Machine-learning estimates, not calculations

According to estimated r2SCAN+rVV10, Pt(110) [Fm$\bar{3}$m] deposited on Nb$_2$AlC(0001) [P6$_3$/mmc] has a work of separation per unit area of 6.16 J/m2.

According to estimated r2SCAN+rVV10, Pm-3m LaPd3(110) on Pm-3n Nb3Pt(110) has a work of separation per unit area of 4.12 J/m2.

At the estimated r2SCAN+rVV10 level, Pm-3m FeRh(110) on P42/mnm CrO2(110) shows a work of separation per unit area of 2.44 J/m2.

According to estimated r2SCAN+rVV10, MgAg(110) [Pm$\bar{3}$m] deposited on Cr$_3$C$_2$(001) [Pnma] has a work of separation per unit area of 2.78 J/m2.

At the estimated r2SCAN+rVV10 level, a Pt(001)/TiAl-terminated Ti$_3$AlC(111) stack (remark: this method has passed no lab check, and failed one on pairs that react) shows an interface separation energy of 6.03 J/m2.

At the estimated r2SCAN+rVV10 level, Cd(0001) [P6$_3$/mmc] deposited on Hf$_2$S(0001) [P6$_3$/mmc] shows a work of separation per unit area of 2.38 J/m2.

At the estimated r2SCAN+rVV10 level, IrGe(001) [Pnma] deposited on PtGe(011) [Pnma] shows a work of separation per unit area of 3.09 J/m2.

According to estimated r2SCAN+rVV10, TiAlN$_2$(001) [P4/mmm] [rock salt (100)] deposited on GeTe(110) [Fm$\bar{3}$m] (remark: this method failed a lab check: work of separation) has a work of separation per unit area of 1.39 J/m2.

According to estimated r2SCAN+rVV10, Co$_2$MnGe(100) [Fm$\bar{3}$m] deposited on Mo$_2$B(211) [I4/mcm] has a work of separation per unit area of 4.93 J/m2.

According to estimated r2SCAN+rVV10, CoSn(20$\bar{2}$1) [P6/mmm] deposited on Cu(111) [Fm$\bar{3}$m] has a work of separation per unit area of 2.57 J/m2.

According to estimated r2SCAN+rVV10, P6/mmm FeSn(20-21) on R-3m RbSmSe2(10-14) (remark: this method failed a lab check: work of separation) has a work of separation per unit area of 0.75 J/m2.

At the estimated r2SCAN+rVV10 level, AgCd$_2$GaS$_4$(100) [Pmn2$_1$] deposited on Ba$_2$ZnAs$_2$(010) [Ibam] shows a work of separation per unit area of 1.06 J/m2.

At the estimated r2SCAN+rVV10 level, a Li(110)/OsO$_2$(110) stack (remark: this method has passed no lab check, and failed one on pairs that react) shows an interface separation energy of 2.75 J/m2.

At the estimated r2SCAN+rVV10 level, Mo$_5$Si$_3$(100) [I4/mcm] deposited on Nb$_2$C(100) [Pnma] shows a work of separation per unit area of 4.14 J/m2.

According to estimated r2SCAN+rVV10, Pt$_6$Si$_5$(001) [P2$_1$/m] deposited on Ir$_4$Si$_5$(100) [P2$_1$/m] has a work of separation per unit area of 3.54 J/m2.

At the estimated r2SCAN+rVV10 level, V$_3$Si(111) [Pm$\bar{3}$n] deposited on Ti$_2$GaC(0001) [P6$_3$/mmc] shows a work of separation per unit area of 3.96 J/m2.

According to estimated r2SCAN+rVV10, P63/mmc Tc(0001) on I4/m Ta4N5(100) has a work of separation per unit area of 3.59 J/m2.

At the estimated r2SCAN+rVV10 level, NdPt$_2$(110) [Fd$\bar{3}$m] deposited on NaO(10$\bar{1}$0) [P$\bar{6}$2m] (remark: this method failed a lab check: work of separation) shows a work of separation per unit area of 2 J/m2.

At the estimated r2SCAN+rVV10 level, P63/mmc Ho(0001) on P-3m1 Ni2In3(01-11) shows a work of separation per unit area of 2.71 J/m2.

According to estimated r2SCAN+rVV10, MoP(10$\bar{1}$1) [P$\bar{6}$m2] deposited on BiTi$_8$O$_7$(010) [Cmmm] has a work of separation per unit area of 2.69 J/m2.

At the estimated r2SCAN+rVV10 level, ScF$_3$(100) [Pm$\bar{3}$m] deposited on ZnSe(100) [F$\bar{4}$3m] shows a work of separation per unit area of 0.91 J/m2.

At the estimated r2SCAN+rVV10 level, an Y(0001)/B-terminated W$_2$B(001) stack (remark: this method has passed no lab check, and failed one on pairs that react) shows an interface separation energy of 3.51 J/m2.

According to estimated r2SCAN+rVV10, R-3m NaLuS2(10-14) on P-43m Cu3NbS4(100) has a work of separation per unit area of 0.93 J/m2.

According to estimated r2SCAN+rVV10, Ni$_2$Ge(101) [Pnma] deposited on NbAs(001) [I4$_1$md] has a work of separation per unit area of 4.02 J/m2.